Machine-learning estimates, not calculations

ML-estimated r2SCAN+rVV10 predicts that MgMoN$_{2}$ (10-10) grown on chromium germanium telluride (0001) has an interface separation energy of 0.94 J/m^2.

ML-estimated r2SCAN+rVV10 predicts that gallium selenide (0001) [P6$_{3}$/mmc] grown on tin dioxide (100) has an interface separation energy of 0.33 J/m^2.

ML-estimated r2SCAN+rVV10 predicts that Hf$_{5}$Ge$_{3}$ (10-10) grown on barium tritelluride (001) (remark: this method failed a lab check: work of separation) has an interface separation energy of 2.49 J/m^2.

ML-estimated r2SCAN+rVV10 predicts that dicobalt boride (110) grown on Cs$_{2}$Se$_{3}$ (110) (remark: this method failed a lab check: work of separation) has an interface separation energy of 1.27 J/m^2.

ML-estimated r2SCAN+rVV10 predicts that LaRu$_{2}$ (100) grown on AlInN$_{2}$ (010) [wurtzite (10-10)] (remark: this method failed a lab check: work of separation) has an interface separation energy of 2.86 J/m^2.

ML-estimated r2SCAN+rVV10 predicts that Pb(001) on N-ended MoN(11−20) (δ-MoN structure) (remark: this method has passed no lab check, and failed one on pairs that react) has a work of interfacial separation per unit area of 0.67 J/m^2.

ML-estimated r2SCAN+rVV10 predicts that YIr$_{2}$ (110) grown on diplatinum silicide (101) has an interface separation energy of 3.85 J/m^2.

ML-estimated r2SCAN+rVV10 gives CoPt (001) grown on La$_{3}$TaO$_{7}$ (100) (remark: this method failed a lab check: work of separation) an interface separation energy of 0.75 J/m^2.

ML-estimated r2SCAN+rVV10 gives YIr$_{2}$ (110) grown on NdMg$_{2}$ (111) an interface separation energy of 3.51 J/m^2.

ML-estimated r2SCAN+rVV10 predicts that Na$_{2}$PtO$_{2}$ (011) grown on KDyS$_{2}$ (0001) has an interface separation energy of 0.73 J/m^2.

ML-estimated r2SCAN+rVV10 predicts that praseodymium dihydride (111) grown on indium fluoride (0001) (remark: this method failed a lab check: work of separation) has an interface separation energy of 2.16 J/m^2.

ML-estimated r2SCAN+rVV10 gives Fm-3m Ca(100) on Fddd TiGe2(111) an interface separation energy of 2.18 J/m^2.